Learned estimates of DFT results (not simulated directly):

Calculations on Y3Ti12Co2N16 (Amm2) with ML-GGA-PBEsol yield a bulk modulus B of 249 GPa.

With ML-r²SCAN, we obtain for CuIn2Te4 (I-4) a bulk modulus B of 29.8 GPa.